Fd-3m MgRh2O4(110) on top of Fd-3m ZnAl2O4(100)
functional: ML-r2SCAN+rVV10
remark: this method failed a lab check
work of separation: 4.80 J/m²

Ra2Sb2Te5 (P21)
functional: ML-HSEsol
energy of formation: -0.94 eV/atom